Machine-learning estimates, not calculations

With ML-r²SCAN+rVV10, we obtain for I4/mmm NbGa3(112) on Pm-3m ScAl3(110) an interface separation energy of 2.46 J/m².